Predictions of a model fitted to DFT for materials that may not exist (not calculations):

Al₈Mg₈C₅N₅ (R3̄m, no. 166), (101̄1) face / ML-r²SCAN / electron work function: 3.35 eV
RhNiAgGeP (P4/nmm, no. 129), (102) face / ML-r²SCAN / electron work function: 4.72 eV
AgInV₄C₂ (P6̄m2, no. 187), (0001) face / ML-r²SCAN / electron work function: 4.20 eV
PdRh₂Ba₈ (C2/m, no. 12), (112) face / ML-r²SCAN / electron work function: 2.29 eV
Ru₃MoSi₂ (P4/mmm, no. 123), (110) face / ML-r²SCAN / electron work function: 4.79 eV
RhNi₂ (Cmcm, no. 63), (130) face / ML-r2SCAN+rVV10 / electron work function: 4.91 eV
La₃B₂N₄ (Immm, no. 71), (110) face / ML-r²SCAN / electron work function: 2.11 eV
PtFeW (Pnma, no. 62), (102) face / ML-r²SCAN / electron work function: 4.69 eV
Zr4O (R-3m), (0001) surface / ML-r²SCAN / electron work function: 4.12 eV
Pd₃Bi₂Sc₂Mg₃₀La₃ (Pmm2, no. 25), (210) face / ML-r²SCAN / electron work function: 3.55 eV
AlZr2In (I4/mmm), (112) surface / ML-GGA-PBEsol / electron work function: 4.17 eV
HfY₇ (C2/m, no. 12), (010) face / ML-r²SCAN / electron work function: 3.14 eV
NbHf₃C₃N (Pm3̄m, no. 221), (111) face / ML-r²SCAN / electron work function: 3.65 eV
LaCa₂Sr₆ (P1̄, no. 2), (011̄) face / ML-r²SCAN / electron work function: 2.69 eV
Ce₃Hf₄TiSi₁₅Ir₄ (I4/m, no. 87), (001) face / ML-r²SCAN / electron work function: 4.06 eV
BC8 Ge, (111) face / ML-r²SCAN / electron work function: 4.67 eV